Estimates from a network trained on simulations for real and hypothetical materials (not first-principles results):

compound; space group; theory; result
TiCdAl2; P4/mmm; ML-r²SCAN; plasma frequency 4.58 eV
ThRaN2; P63/mmc; ML-r²SCAN; static dielectric constant 62.5